Estimates, from a fitted model

ML-estimated lattice constant a [Å]:
Al3GeCe (I4mm) = 4.461
HoFe12Os4 (Im-3) = 8.37
KCd4P3O12 (R3c) = 9.71
BaSb2Ru2 (#139) = 4.361
TlSbTeO6 (#227) = 9.59